A fitted model's guesses (not simulated directly)

Crystal & Space group & Case & Method & Remark & Result \\
\hline
Ti$_4$Ta$_2$Zn$_3$V$_3$ & C2/c, monoclinic & vacancy-mediated Zn self-diffusion, path: the easiest & ML-r2SCAN on a learned potential's paths & - & E$_m$ 0.90 eV \\
amorphous Be0.9Ti0.1O1.1 on GaN & - & - & ML-r2SCAN with hybrid band edges & a learned potential made the glass; this method failed a lab check & conduction-edge offset (insulator relative to the semiconductor) 2.03 eV \\